Estimated by a model fitted to DFT

Q: What does surrogate HSE06 give for a nearest-neighbor pair of a Co_i interstitial and boron on the carbon site in β-SiC?
A: The binding energy associated with B_C(-1) + Co_i(+2) → B_C–Co_i(+1) is 1.81 eV.

Task: estimate the estimated HSE06 result for Mn at a Hf site next to a Te_O substitution in monoclinic HfO2.
Answer: energy released by the reaction Mn_Hf(0) + Te_O(+4) → Mn_Hf–Te_O(+4) 2.11 eV

Task: estimate the ML-predicted HSE06 result for Si on N's site next to Y on Al's site in wurtzite AlN.
Answer: binding energy (positive if they attract) (Si_N(+1) + Y_Al(0) → Si_N–Y_Al(+1)) 0.32 eV

Task: estimate the ML-HSE06 result for Si on Ga's site next to interstitial Cl in wurtzite GaN (P63mc).
Answer: charge-neutral pair binding energy 1.27 eV

Task: estimate the ML-estimated HSE06 result for the As_Ge-B_Ge pair in SiGe, ordered as zinc blende (the real alloy is random).
Answer: binding energy at E_F = the conduction band's bottom 0.24 eV

Q: What does estimated HSE06 give for a nearest-neighbor pair of interstitial K and interstitial H in α-quartz SiO2?
A: The binding energy of the -2 complex is -0.38 eV.

Task: estimate the ML-estimated HSE06 result for Nb on the Be sublattice next to Li occupying one Be site in wurtzite BeO.
Answer: binding energy for Li_Be(-1) + Nb_Be(+3) → Li_Be–Nb_Be(+2) 1.82 eV

Task: estimate the estimated HSE06 result for a complex of substitutional F on the P sublattice and an In_Ga substitution in zinc-blende GaP.
Answer: binding energy (positive if they attract) (between neutral defects) 0.69 eV

Task: estimate the ML-predicted HSE06 result for Sc occupying one La site and the Si-on-O substitution side by side in rhombohedral LaAlO3.
Answer: reaction energy gain for Sc_La(0) + Si_O(+2) → Sc_La–Si_O(+2) 1.11 eV

Task: estimate the ML-estimated HSE06 result for the N_O-Re_In complex in bixbyite In2O3.
Answer: binding energy (positive if they attract) (between neutral defects) 1.98 eV

Q: What does ML-estimated HSE06 give for a complex of N substituting for O and Zn in place of one Si atom in Si2N2O (Cmc21)?
A: The energy lowering upon pairing, N_O(0) + Zn_Si(0) → N_O–Zn_Si(0) is 1.53 eV.

Q: What does estimated HSE06 give for a complex of a lithium interstitial and an oxygen atom at an interstitial site in cubic BN?
A: The binding energy associated with Li_i(+1) + O_i(0) → Li_i–O_i(+1) is 0.91 eV.

Task: estimate the surrogate HSE06 result for the Mn_i defect as a nearest neighbour of C substituting for Si in silicon.
Answer: binding energy of the complex formed via C_Si(0) + Mn_i(0) → C_Si–Mn_i(0) 0.19 eV

Q: What does surrogate HSE06 give for the As_F-Y_Ca pair in CaF2 (Fm-3m)?
A: The complex binding energy for total charge +5 is -1.32 eV.

Q: What does ML-predicted HSE06 give for the Ge_W-Mg_W pair in bulk 2H-WSe2?
A: The reaction energy gain for Ge_W(-1) + Mg_W(-1) → Ge_W–Mg_W(-2) is 0.23 eV.

Q: What does surrogate HSE06 give for C on Al's site next to Ti on Al's site in cubic AlAs?
A: The pair binding energy for a Fermi level at mid-gap is 0.21 eV.

Q: What does ML-HSE06 give for B on the Mo site next to a Ti_Mo substitution in bulk 2H-MoS2?
A: The binding energy (positive if they attract) (Fermi level at the conduction band's bottom) is -1.47 eV.

Q: What does ML-predicted HSE06 give for B on the Mg site paired with La substituting for Mg in MgO (Fm-3m)?
A: The neutral binding energy is 1.52 eV.

Task: estimate the surrogate HSE06 result for a single O vacancy next to Te at a site normally held by O in hafnon, HfSiO4.
Answer: binding energy for E_F pinned at mid-gap 1.32 eV

Q: What does ML-estimated HSE06 give for a complex of Nb at a site normally held by Sn and a single La atom replacing Sn at nearest-neighbour separation in romarchite (SnO)?
A: The binding energy with the Fermi level at the valence band's top is -0.08 eV.

Task: estimate the ML-predicted HSE06 result for a nearest-neighbor pair of substitutional W on the Hf sublattice and Mn substituting for Zr in Hf0.5Zr0.5O2 in hafnia's polar orthorhombic form, with Hf and Zr in alternate (001) planes.
Answer: fixed-charge binding energy (q = +1) 0.64 eV

Task: estimate the ML-HSE06 result for the Hf_La substitutional defect next to an extra Ni atom between lattice sites in hexagonal La2O3.
Answer: charge-neutral pair binding energy 0.6 eV

Q: What does ML-estimated HSE06 give for the V_Ga defect and a single As atom replacing Ga on neighbouring sites in β-Ga2O3?
A: The binding energy (positive if they attract) (As_Ga(+2) + v_Ga(0) → As_Ga–v_Ga(+2)) is 0.76 eV.

Q: What does ML-estimated HSE06 give for the nearest-neighbour pair of the As_Ge substitutional defect and one Ni atom in an interstitial position in diamond-cubic Ge (Fd-3m)?
A: The charge-conserving binding energy for As_Ge(+1) + Ni_i(0) → As_Ge–Ni_i(+1) is -0.01 eV.